compound, symmetry, theory, valence spin splitting [meV]
H13AuC18IN5, P-1, ML-r²SCAN+SOC, 0.00
rhombohedral Ga₂KCsBr₈, "R3̄, #148", ML-r²SCAN+SOC, 0.00
trigonal ZnCuThAs₂, "P3m1, #156", ML-r²SCAN+SOC, 0.98
orthorhombic ZrNaMgF₇, "Pnma, #62", ML-r²SCAN+SOC, 0.00
orthorhombic Tl₄K₂H₇F₇, "Cmmm, #65", ML-r²SCAN+SOC, 0.00
triclinic Cr₃Y₄Ba₆O₂₃, "P1̄, #2", ML-r²SCAN+SOC, 0.00
Cu2SeBr6, P-31m, ML-r²SCAN+SOC, 0.00
orthorhombic Ce₃O₃N₂, "Cmcm, #63", ML-r²SCAN+SOC, 0.00